monoclinic Cu2V2Ta (C2/m) by ML-r2SCAN → unscreened plasma energy of free electrons 3.60 eV
orthorhombic HfSi2(021) on top of tetragonal WO3(001) by ML-r2SCAN+rVV10 → shortest distance across 1.69 Å